Calculated results with some random noise added

| compound | system | theory | remark | binding energy (attraction positive) for F_O(+1) + v_La(0) → F_O–v_La(+1) [eV] |
|---|---|---|---|---|
| hexagonal La2O3 | F occupying one O site and a vacancy left by a missing La atom on neighbouring sites | approximate HSE06 | the host may rearrange around F_O–v_La(+1); F_O–v_La can rearrange into a lower defect; the host may rearrange around v_La(0) | 0.31 |